{"formula": "MoAgGa2Ge", "sg": "Imm2", "xc": "ML-r²SCAN", "heat of formation [eV atom⁻¹]": 0.0}
{"formula": "Ga3Co8Cu2AgS18", "sg": "F-43m, cubic", "xc": "ML-r²SCAN", "heat of formation [eV atom⁻¹]": -0.6}
{"formula": "YRhMoO6", "sg": "P-31c, trigonal", "xc": "ML-r²SCAN", "heat of formation [eV atom⁻¹]": -2.3}
{"formula": "InGaBi2", "sg": "C2/m", "xc": "ML-r2SCAN+rVV10", "heat of formation [eV atom⁻¹]": 0.1}
{"formula": "Au2Ni3Rh3", "sg": "Pmmm", "xc": "ML-r²SCAN", "heat of formation [eV atom⁻¹]": 0.1}
{"formula": "HRu", "sg": "P1, triclinic", "xc": "ML-r²SCAN", "heat of formation [eV atom⁻¹]": 0.1}
{"formula": "Rb3GdZr2O4N2", "sg": "C2/m", "xc": "ML-r²SCAN", "heat of formation [eV atom⁻¹]": -2.3}
{"formula": "LaNb7As6P8O54", "sg": "P-3m1, trigonal", "xc": "ML-r²SCAN", "heat of formation [eV atom⁻¹]": -2.3}